Formula & Symmetry & Method & Remark & Maximum zone-center phonon frequency (no LO-TO splitting) [cm⁻¹] \\
\hline
Zn2MoTe6 & P-6m2, no. 187 & ML-r2SCAN+rVV10 & without LO-TO splitting & 233 \\